Machine-learning estimates, not calculations

Task: estimate the ML-predicted HSE06 result for the Sc_Zr-Si_Zr complex in HfZrO4 [Pc] (an ordered alloy) (remark: shallow levels aren't counted).
Answer: depth of the -1/-2 level below the CBM 0.43 eV

Q: What does estimated HSE06 give for the nearest-neighbour pair of Al on the Hf sublattice and Cr at an interstitial site in monoclinic HfO2 (remark: shallow levels aren't counted)?
A: The charge transition level (+2/+1) below the conduction band minimum is 3.17 eV.

Task: estimate the ML-HSE06 result for C on F's site next to Ge on Ca's site in CaF2 [Fm-3m] (remark: shallow levels aren't counted).
Answer: charge transition level (+7/+5) below the conduction band minimum 7.03 eV

Q: What does estimated HSE06 give for I on the O sublattice adjacent to a single Fe interstitial in alpha-quartz SiO2 (remark: shallow levels aren't counted)?
A: The charge transition level (+1/0) below the conduction band minimum is 1.85 eV.